Estimated by a model fitted to DFT

According to ML-predicted r2SCAN, O(Si) diffusing via V(Si), q = -1 in SiC (3C) has an energy barrier for diffusion (excluding formation) of 4.9 eV.

At the ML-HSE06 level, an extra Be atom between lattice sites with substitutional Mo on the Hf site as its nearest neighbour in polar orthorhombic HfO2 shows a neutral binding energy of 0.64 eV.